Surrogate-model predictions for materials that may not exist

When a single Ge ↔ Mn site swap in olivine Mn2GeS4 (charge: 0) is calculated with ML-r2SCAN meta-GGA, the swap energy ΔE_swap for two nearby atoms is 1.51 eV. We ran ML-HSE06+SOC on the InxGa1−xP (x = 0.5625)/GaAs0.375P0.25Sb0.375 heterojunction, (110) orientation, at the in-plane lattice constant of GaP (remark: this method failed a lab check) and found that its valence band lineup (In0.5625Ga0.4375P measured from GaAs0.375P0.25Sb0.375) is -0.92 eV. When a film of crystalline AuCo on a-ZrO2, interfacial oxygen 7 nm⁻² is calculated with ML-r2SCAN meta-GGA (remark: a learned potential made the glass), the unrelaxed work of separation is 2.40 J/m². When amorphous Sb71Al18Ti11 oxynitride with 33% N is calculated with ML-r2SCAN meta-GGA (remark: a learned potential made the glass), the per-atom formation energy is -1.51 eV/atom. We ran ML-BEEF-vdW, on RPBE's structures on the (01-12) face of rhombohedral Sc4RuCu2Zn (R-3m) and found that its ΔE_ads of H* (DFT, BEEF-vdW) is -0.77 eV. We ran ML-r2SCAN meta-GGA on the LaCu2/Ga2AsP (001) interface and found that its interfacial energy σ is -1.33 J/m². When LaCo6BPtRh5 (Cmmm) is calculated with ML-r2SCAN meta-GGA, the plasma frequency ωp is 3.40 eV. When trigonal YScAu2As2 (P3m1) is calculated with ML-r2SCAN meta-GGA, the shear modulus is 36.0 GPa. We ran ML-r²SCAN with HSE06 band edges on an O_i center in rhombohedral HgCa2O3 (R-3m) (remark: further charges may be stable) and found that its (+1/0) thermodynamic transition level above the valence band edge is 0.69 eV. When the In0.0625Ga0.9375As0.1875P0.8125/Si0.125Ge0.75Sn0.125 heterojunction, (001) orientation, at the in-plane lattice constant of AlAs0.5P0.5 is calculated with ML-HSE06+SOC (remark: this method failed a lab check), the conduction band lineup (Si0.125Ge0.75Sn0.125 measured from In0.0625Ga0.9375As0.1875P0.8125) is -0.34 eV. We ran an ML model of the study of a defect (r²SCAN, against HSE06's band edges, with one trapped carrier's self-interaction removed) on a Na_i center in orthorhombic CdBe2Se3 (Fdd2) (remark: further charges may be stable) and found that its defect formation energy at mid-gap under the most favorable growth conditions is 1.78 eV. When PdSn3 on AlSb(001) is calculated with ML-r²SCAN with HSE06 band edges (remark: this method failed a lab check), the barrier height ΦBn is 0.95 eV. We ran ML-r²SCAN on a learned potential's paths on Tl migration by the vacancy mechanism in Tl2NpO6 (Pbcn) (charge: 3, path: the easiest) and found that its activation energy for migration is 1.16 eV. When orthorhombic La2Ag3Al (Fmmm) is calculated with ML-r2SCAN meta-GGA, the plasma frequency ωp is 3.41 eV. We ran ML-r²SCAN+D3 on amorphous Si–Te–Se (16 at.% Si, 27 at.% Te and 57 at.% Se) (remark: a learned potential made the glass) and found that its per-atom formation energy is -0.14 eV/atom. We ran ML-HSE06, on the structure from r²SCAN+rVV10 on Ti2Al6Ge4O21 (Cm) and found that its ion-clamped dielectric constant from the HSE06 hybrid functional is 3.50. We ran ML-r²SCAN with HSE06 band edges on Tb on Cd's site in AgCd2GaS4 (Pmn21) (in the growth that favours it most) (remark: further charges may be stable) and found that its defect formation energy E^f for a mid-gap Fermi level is 0.80 eV. When a V_O center in triclinic Sc17OsMo3O36 (P1) is calculated with ML-HSE06 hybrid DFT (remark: further charges may be stable), the (+1/0) thermodynamic transition level above the valence band edge is 1.80 eV. When the (11-20) surface of V6CrGe5C (P63/mcm) is calculated with ML-r2SCAN meta-GGA, the γ_surf is 1.85 J/m². When amorphous Si-Al-O-N (cation ratio Si:Al = 67:33, N/(N+O) = 0.21) is calculated with an ML model of a learned potential, the density is 2.59 g/cm^3. When trigonal SrVMoO6 (P312) (at a temperature of 300 K) is calculated with ML-r2SCAN meta-GGA, the monoisotopic lattice thermal conductivity is 2.73 W/m·K. We ran ML-r²SCAN+rVV10 on the rock salt-type TaN (110)–Rh (001) interface (remark: this method failed a lab check) and found that its interfacial work of separation is 5.00 J/m². We ran ML-r²SCAN+rVV10 on Ag2ZnPtS4 (P21/c) and found that its estimated electronic band gap is 0.51 eV. We ran ML-HSE06 hybrid DFT on Ba5Sr5B6S18Cl2 (P-1) and found that its estimated electronic band gap is 3.85 eV. When rhombohedral ordered AlSe0.5S0.5 (R3m) is calculated with ML-r2SCAN meta-GGA, the estimated electronic band gap is 1.63 eV. We ran ML-r2SCAN meta-GGA on the Zr/Ge (110) interface and found that its interfacial energy σ is -1.96 J/m². We ran ML-BEEF-vdW, on RPBE's structures on the (001) face of tetragonal Sc2VGaC (P4/mmm) and found that its ΔE_ads of H* (DFT, BEEF-vdW) is -0.72 eV. We ran ML-r2SCAN meta-GGA on amorphous Si-Al-O-N (cation ratio Si:Al = 74:26, N/(N+O) = 0.21) (remark: a learned potential made the glass) and found that its per-atom formation energy is -2.49 eV/atom. We ran ML-r2SCAN meta-GGA on a V_O (q = 0) center in monoclinic Al2Si2O7 (C2/m) (O-rich conditions) and found that its defect formation enthalpy ΔHf is 5.67 eV. When ScMnSi (P-62m) is calculated with ML-r2SCAN meta-GGA, the shear modulus is 75 GPa. We ran ML-r²SCAN+rVV10 on amorphous AlSiHfOx (Al:Si:Hf = 75:17:8) (remark: a learned potential made the glass) and found that its density is 3.66 g/cm^3. When GaAs/Al0.0625Ga0.9375As on GaAs0.125P0.875(001) is calculated with ML-HSE06+SOC (remark: this method failed a lab check), the conduction band lineup (Al0.0625Ga0.9375As measured from GaAs) is 0.01 eV.